Machine-learned estimates follow: all values approximate what the named method would give, and none is a calculation or measurement. Some random noise has been added.

The ML-predicted DFT (r2SCAN) value of the solute segregation energy (energy with the dopant at its preferred interface site less that with it in the semiconductor) for the Al_i defect at an interface site in the TaAl3/Si(001) stack (remark: an idealized interface) is -1.20 eV.
In ML-predicted r²SCAN+rVV10, the relaxed work of separation associated with Ce(001) on TaSi2(10-11) with F at 1 monolayer coverage between them (remark: this method has passed no lab check, and failed one on pairs that react) is about 2.25 J/m².
As for an extra Co atom between lattice sites at the buried interface of IrGa-covered Si(110) (remark: an idealized interface), the energy of segregation (dopant at the optimal interface site minus dopant in the semiconductor) with ML-predicted DFT (r2SCAN) comes out at about -1.9 eV.
Using ML-predicted hybrid DFT (HSE06), we find that the interstitial trapping energy for one B atom in an interstitial position attached to a vacancy decorated with two S on adjacent substitutional sites in diamond cubic Si (Fd-3m) (remark: all defects neutral) is 3.4 eV.
For a Si–As defect pair (SiN–AsB) in c-BN, the E_bind for neutral defects (energy released on pairing) expected from ML-predicted hybrid DFT (HSE06) is 3.7 eV.
Checked the ML-predicted hybrid DFT (HSE06) binding energy (positive if they attract) (between neutral defects) for the complex formed by a Si-for-F substitution and interstitial Zn in cubic CaF2 and got 2.65 eV.
The ML-predicted hybrid DFT (HSE06) prediction for the binding energy (positive if they attract) (between neutral defects) of Mo(i)-Pt(i) in hexagonal boron nitride is 2.5 eV.
We report the ML-predicted hybrid DFT (HSE06) binding energy (positive if they attract) (between neutral defects) for Mg on Si's site next to interstitial Ti in 3C-SiC (F-43m) as 3.6 eV.
Estimated pair binding energy for neutral defects (isolated defects minus complex) for the (H_i–Pt_i) defect complex in zinc-blende SiGe (compositionally ordered alloy) (ML-predicted hybrid DFT (HSE06)): about 1.6 eV.
Modelling the C-on-Ge substitution at the junction of ZrGe2 and Ge(001) (remark: an idealized interface) with ML-predicted DFT (r2SCAN), one finds that the dopant segregation energy (best interface site relative to the semiconductor interior, negative if the interface is preferred) is -0.8 eV.
We consider an adsorbed S atom directly beside F on the S sublattice in 1L-WS2, for which the ML-predicted hybrid DFT (HSE06) neutral binding energy (referenced to the two isolated neutral defects, positive if pairing is favoured) is 2.39 eV.
The ML-predicted hybrid DFT (HSE06) result for the binding energy (positive if they attract) (between neutral defects) of a pair made of niobium in an interstitial position and a barium atom occupying a magnesium lattice site in rock salt MgO is about 1.91 eV.
In the ML-predicted DFT (r2SCAN) description of interstitial B at the Zr5Si3/Ge(110) interface (remark: an idealized interface), the segregation energy is about -5.0 eV.
Result for Zn substituting for Si at the interface between Cr and SiGe(001) (remark: an idealized interface), ML-predicted DFT (r2SCAN) level, bulk-to-interface segregation energy: -1.1 eV.
For a Zr-site vacancy neighboring Mo replacing Zr in zircon (ZrSiO4), the binding energy (positive if they attract) (between neutral defects) expected from ML-predicted hybrid DFT (HSE06) is about 3.06 eV.
Next is the sodium-hydrogen pair (Na_Si–H_Ge) in zinc-blende Si0.5Ge0.5 (compositionally ordered alloy), where ML-predicted hybrid DFT (HSE06) puts the binding energy (isolated defects minus complex) for neutral defects at 2.3 eV.
